La16Tm5Ti8 (10-11) (#148) | ML-DFT-r2SCAN | work function 2.95 eV
body-centered cubic W, isolated Co solute atom | ML-DFT-r2SCAN | E_sol relative to the pure solute element 1.19 eV
BeSi (#12), V_Be^{×} defect, Be-rich | ML-DFT-r2SCAN | energy of formation 0.52 eV
ordered P5.5As1.5Si9 (#1), As_Si + Si_As antisite pair, charge: 0 | ML-DFT-r2SCAN | site-exchange energy for two neighboring atoms 0.08 eV
CaAgFeH6 (#102) | ML-DFT-HSE06 | predicted band gap 2.12 eV
diamond (C), Al_C defect | ML-DFT-r2SCAN (remark: further charges may be stable) | (0/-) thermodynamic transition level above the valence band edge 1.05 eV
Fm-3m ScAs(100) on F-43m InSb(111)A | ML-r²SCAN+rVV10 with HSE06 band edges (remark: this method failed a lab check) | φ_Bn 0.16 eV
CsTlCdTe2Se (#9) | ML-r²SCAN+rVV10 | average lattice thermal conductivity κ_L at 300 K without isotope scattering (Boltzmann transport equation, r2SCAN) 0.34 W/m·K
BiB2S4 (#126), Bi vacancy migration, ion charge: 1, path: the easiest | ML-HSE06 on a learned potential's paths | diffusion barrier 1.44 eV
ruthenium aluminide (110) on a quartz-type germanium dioxide (0001) substrate | ML-r²SCAN+rVV10 with HSE06 band edges | φ_Bn 0.49 eV
Na2VGeO5 (#129), v_O^{×} defect, O-rich | ML-r²SCAN+U | energy of formation 4.02 eV
a-Al0.64Si0.3La0.06O0.877N0.515 | an ML model of a learned potential | dens. 3.23 g/cm^3
aluminum fluoride (10-14) [R-3c]/copper gallium diselenide (110) [I-42d] junction | ML-r²SCAN+rVV10 (remark: this method failed a lab check) | work of separation (WoS) 0.55 J/m²
Cr3Al on amorphous Al2O3 | ML-DFT-r2SCAN (remark: a learned potential made the glass) | unrelaxed work of adhesion 1.73 J/m²
SrYMg30O32 (#123) | ML-DFT-r2SCAN | predicted band gap 0.00 eV
amorphous 63.5TiO2–11.8Ta2O5–18.8BaO–5.9La2O3 (mol%) | ML-r²SCAN with HSE06's shift (remark: a learned potential made the glass; this method failed a lab check) | predicted Tauc bandgap E_g 4.34 eV
Ta(O) alloy at 650 K | ML-DFT-r2SCAN | ΔG_seg at grain boundaries -1.37 eV
Ga5IrGe3O15 (#11), carriers: both | ML-HSE06 with spin-orbit coupling where it matters, averaged at 300 K, over all directions | ⟨m_h*⟩ (HSE06) 5.5 mₑ
CsTlCaO3 (#15), V_O^{×} defect, O-rich | ML-DFT-r2SCAN | energy of formation 2.16 eV
BaTiW29Ga4Ni2B32 (Cm) | ML-DFT-r2SCAN | predicted band gap 0.00 eV
film of IrRu on a-ZrO2, with 2 interfacial O atoms per nm² | ML-DFT-r2SCAN (remark: a learned potential made the glass) | unrelaxed work of adhesion 2.22 J/m²
LaCrCoSe4 (#2), Se_Co defect | ML-DFT-HSE06 (remark: further charges may be stable) | (+/0) thermodynamic transition level above the valence band edge 0.46 eV
interface of Ga0.125Al0.875Sb with In0.75Al0.25As0.875Sb0.125, coherently strained to (110)-oriented InAs | ML-HSE06 + SOC (remark: this method failed a lab check) | barrier height for holes going from Al0.875Ga0.125Sb to In0.75Al0.25As0.875Sb0.125 0.29 eV
Sr2V2O7 (P-1) | ML-DFT-HSE06 (remark: without LO-TO splitting) | highest phonon wavenumber at q = 0 (without LO–TO splitting) 967 1/cm
GdPuO4 (#141) | ML-DFT-r2SCAN | effective mass of electrons 3.1 mₑ
K2ZrSi2S7 (#5) | ML-r²SCAN+rVV10 (remark: without LO-TO splitting) | highest phonon wavenumber at q = 0 (without LO–TO splitting) 593 1/cm
Ba6Y2W3S18 (10-14) (#166), from the bulk band edges | ML-DFT-r2SCAN | ionization potential 5.03 eV
Zn5Pt3 (Cmmm), neutral Zn vacancy, Zn-rich | ML-DFT-r2SCAN | energy of formation 0.75 eV
amorphous Si67Mg23Ti10 oxide | ML-DFT-r2SCAN (remark: a learned potential made the glass) | predicted bandgap with tail states 3.18 eV
Sc6PtSe2 (#189), Se vacancy migration, path: the easiest | ML-r²SCAN on a learned potential's paths | diffusion barrier 1.88 eV
monolayer zirconium disulfide/niobium disulfide | ML-r²SCAN+rVV10 | rigid work of separation 0.26 J/m²
amorphous 59SiO2–41ZnO (mol%) | ML-r²SCAN+rVV10 (remark: a learned potential made the glass) | per-atom formation energy -2.51 eV/atom